Surrogate-model predictions for materials that may not exist

When Sn2SiSe4 [P21/m] (at 300 K) is calculated with ML-r2SCAN+rVV10, the κ_lat without phonon-isotope scattering is 0.74 W/m·K.

When BrO2F [P212121] is calculated with ML-r2SCAN+rVV10, the electron band mass is 1.70 mₑ.